Approximate values: calculated results with some random noise added.

The value we adopt for the approximate r2SCAN+rVV10 with HSE06 band edges valence-band edge of RuSb2 above that of Ca3AsN of the orthorhombic RuSb2 (010)/orthorhombic Ca3AsN (110) interface is -0.25 eV.
Using approximate r2SCAN+rVV10 with HSE06 band edges, we find that the valence-band edge of BaB2Se6 above that of Sm2O2S for the orthorhombic BaB2Se6 (001)/trigonal Sm2O2S (0001) interface (remark: 4f levels left out) is 0.68 eV.
The approximate r2SCAN+rVV10 with HSE06 band edges prediction for the valence-band edge of TiP2S6 above that of CaO of the orthorhombic TiP2S6 (110)/cubic CaO (100) interface is -1.7 eV.
For the valence-band edge of InVO4 above that of MgAl2Se4 of Cmcm InVO4(010) on R-3m MgAl2Se4(0001), approximate r2SCAN+rVV10 with HSE06 band edges yields about -4.13 eV.
Applied to the cubic CsHgF3 (100)/hexagonal NaO (10-10) interface, approximate r2SCAN+rVV10 with HSE06 band edges gives the valence-band edge of CsHgF3 above that of NaO as about -1.43 eV.
The approximate r2SCAN+rVV10 with HSE06 band edges functional places the valence-band edge of GaP above that of AgInTe2 for the cubic GaP (110)/tetragonal AgInTe2 (110) interface at 0.14 eV.
The approximate r2SCAN+rVV10 with HSE06 band edges functional places the valence-band edge of GeAsSe above that of MgCN2 for Pnna GeAsSe(001) on R-3m MgCN2(01-12) at 0.17 eV.
Our approximate r2SCAN+rVV10 with HSE06 band edges estimate of the valence-band edge of PtP2 above that of LaYO3 for the cubic PtP2 (100)/orthorhombic LaYO3 (100) interface is 2.4 eV.
Applied to Pmn21 Te2SO7(010) on P21/c La2SiO5(010), approximate r2SCAN+rVV10 with HSE06 band edges gives the valence-band edge of Te2SO7 above that of La2SiO5 as about -2.8 eV.
In this work, the valence-band edge of MgAl2O4 above that of NdRhO3 for the cubic MgAl2O4 (110)/orthorhombic NdRhO3 (001) interface (remark: 4f levels left out) at the approximate r2SCAN+rVV10 with HSE06 band edges level is -2.05 eV.
For Fm-3m PbS(110) on Pbca ZnSb(010), the valence-band edge of PbS above that of ZnSb expected from approximate r2SCAN+rVV10 with HSE06 band edges is about -0.16 eV.
Going by approximate r2SCAN+rVV10 with HSE06 band edges, the valence-band edge of BeO above that of PbTe for the hexagonal BeO (11-20)/cubic PbTe (110) interface should be about -3.63 eV.
For the orthorhombic PtO2 (010)/cubic CaF2 (110) interface, the valence-band edge of PtO2 above that of CaF2 at the approximate r2SCAN+rVV10 with HSE06 band edges level of theory is 0.00 eV.
In this work, the valence-band edge of AlAs above that of CdP2 for the cubic AlAs (110)/orthorhombic CdP2 (100) interface at the approximate r2SCAN+rVV10 with HSE06 band edges level is about -0.23 eV.
The entry for Ibam SiSe2(110) on I-42m Cu2ZnGeSe4(001) records the approximate r2SCAN+rVV10 with HSE06 band edges valence-band edge of SiSe2 above that of Cu2ZnGeSe4 as -2.2 eV.
Turning to the trigonal Mg3Sb2 (10-11)/hexagonal BN (0001) interface, the approximate r2SCAN+rVV10 with HSE06 band edges valence-band edge of Mg3Sb2 above that of BN amounts to about 3.74 eV.
For the cubic YNiSb (100)/cubic BaS (100) interface, the approximate r2SCAN+rVV10 with HSE06 band edges valence-band edge of YNiSb above that of BaS is about 2.7 eV.
